Crystal, Symmetry, System, Theory, Remark, (+/0) defect level above the top of the valence band [eV]
Ba(N3)2, P2_1/m, lithium interstitial, ML-r2SCAN with HSE06 band edges, further charges may be stable, 3.93